Compound	Method	Remark	Work of separation [J/m²]
Pm-3m K3OI(100) on I4/mmm Ba2SnO4(001)	ML-r2SCAN+rVV10	this method failed a lab check	0.88